Estimates, from a fitted model

# ML-estimated bulk modulus [GPa]; ML-estimated thermal conductivity [W/(m K)]
EuO<sub>3</sub>Ge<sub>0.224</sub>Si<sub>0.096</sub>, 120, 2.88
NiIrO<sub>3</sub>, 210, 8.2
YBi<sub>3</sub>B<sub>4</sub>O<sub>12</sub> (No. 155), 90, 1.50
MnAlPd2, 140, 39.7
Zr4NbAlFe2C7, 220, 8.0
Ti<sub>3</sub>Si<sub>0.58</sub>Ge<sub>0.42</sub>C<sub>2</sub>, 170, 32.1
NaCr(SeO<sub>3</sub>)<sub>2</sub>, 43, 2.27
NNa, 32, 8.9
RbAl<sub>2</sub>O<sub>6</sub>, 69, 3.64
Sc<sub>0.94</sub>Zr<sub>0.06</sub>F<sub>3.3</sub>, 65, 7.4
Ta3Te4, 56, 1.81
Be<sub>4</sub>Si<sub>3</sub>Ni<sub>2</sub>O<sub>12</sub>, 180, 7.5
iron(III) selenide, 34, 3.04
Cu$_2$ErSi$_2$, 120, 50
Zn<sub>0.74</sub>Mn<sub>0.18</sub>Mg<sub>0.056</sub>Ni<sub>0.024</sub>Al<sub>1.99</sub>O<sub>4</sub>, 210, 7.8
Al<sub>0.04</sub>Ti<sub>3.96</sub>Ir<sub>2</sub>O, 260, 3.40